Machine-learning estimates, not calculations

{"compound": "Cu₂O(111) [Pn3̄m]/CuCl(110) [F4̄3m]", "method": "surrogate r2SCAN+rVV10", "work of separation [J m⁻²]": 0.9}
{"compound": "Ta₂Ni(110) [I4/mcm]/TiGe₂(010) [Fddd]", "method": "surrogate r2SCAN+rVV10", "work of separation [J m⁻²]": 4.4}
{"compound": "Nb₅Si₃(101) [I4/mcm]/TmTl(110) [Pm3̄m]", "method": "surrogate r2SCAN+rVV10", "work of separation [J m⁻²]": 2.7}
{"compound": "Pbam Y4C5(100) on Pnma PtSi(100)", "method": "surrogate r2SCAN+rVV10", "work of separation [J m⁻²]": 2.5}